Output of a DFT surrogate for materials that may not exist.

Compound  Symmetry  Method  B0 [GPa]
Pd3Bi4S2  Pbca  ML-r2SCAN+rVV10  63
CuSbF5  C2/c  ML-r2SCAN+U  28.4
KNaBaLaNi6Ge6  P4mm  ML-r²SCAN  42.7
Ni2Pd9AgTe2  P4/mmm  ML-r²SCAN  144